Estimated by a model fitted to DFT

## CuAu(101) on NbSi2(11−21)
estimated r2SCAN+rVV10 results
remark: this method has passed no lab check, and failed one on pairs that react
reversible work per unit area to separate the interface into two free surfaces: 2.82 J/m²

## hexagonal Co(0001) grown on Yb(111)
estimated r2SCAN+rVV10 results
work per unit area to separate the interface into two free surfaces: 2.81 J/m²

## Pm-3n Nb3Pt(110) on P43212 ZnP2(001)
estimated r2SCAN+rVV10 results
remark: this method failed a lab check: work of separation
work per unit area to separate the interface into two free surfaces: 2.36 J/m²

## BaSe(100) grown on CaBr2(100)
estimated r2SCAN+rVV10 results
work per unit area to separate the interface into two free surfaces: 0.19 J/m²